Crystal & Symmetry & System & Functional & Result \\
\hline
NNbTc & P4/mmm, #123 & - & ML-r²SCAN & resistivity times mean free path 9.5 ×10⁻¹⁶ Ω m² \\
Ca5P3O12F (11-20) covered by SrBi2Ta2O9 (100) & - & - & ML-r2SCAN+rVV10 with HSE06 band edges & conduction offset (film less substrate) -3.46 eV \\
K3Se3Tl & C2/m, #12 & - & ML-r2SCAN+rVV10 shifted to the HSE06 gap & birefringence at 589 nm 0.235 \\
Cl4Fr6I4Sn & R-3, #148 & - & ML-r2SCAN+rVV10 & electron mass (in the ab plane) 1.58 m_e \\
Ga5Ta3Tc & P-62m, #189 & - & ML-r²SCAN & reflectance (550 nm) 50.3 % \\
As3Ge2Ir8S3Sr4 & P-3m1, #164 & - & ML-r²SCAN & interband ε2 (1.5 eV) 15.5 \\
C2TaTiV & R-3m, #166 & - & ML-r²SCAN & size of the spin polarisation at Fermi level 0.7 % \\
CuRh2Sr3 & P4/mmm, #123 & - & ML-r²SCAN & Poisson ratio 0.306 \\
ClPSr2 & R-3m, #166 & evaluated at temperature T = 300 K & ML-r2SCAN+rVV10 & median free path (heat carriers) 11.5 nm \\
O9Ti2V2 & Pbcn, #60 & - & ML-r2SCAN shifted to the HSE06 gap & estimated onset above band gap 0.214 eV \\
NaGaO2 & R-3m & - & ML-HSE & estimated least direct gap 5.34 eV \\
Ca3In2Sn & Cmmm & - & ML-r²SCAN & reflectance (633 nm) 68.9 % \\
GeY2(TeO3)4 & P-1 & - & ML-r2SCANh & volume 15.5 Å³/atom \\
Au4Na2Se3 & Pmmn, #59 & - & ML-r²SCAN & elastic constant (C44) 8.8 GPa \\
Fe3Sn2 & R-3m, #166 & - & ML-r²SCAN & highest plasma frequency 4.28 eV \\
Pd4Pt13Ta4V2Zn2 & Cmmm, #65 & - & ML-r²SCAN & permittivity at 633 nm (ε1) 6.9 \\